I4/mmm NbPd3(112) on Cmcm YBO3(100)
functional: ML-r²SCAN+rVV10
remark: this method failed a lab check
work of separation: 1.61 J/m²

α2-Ti3Al(10-10) deposited on tetragonal ZrO2(101)
functional: ML-r²SCAN+rVV10 with HSE06 band edges
remark: this method failed a lab check
electron barrier: 1.20 eV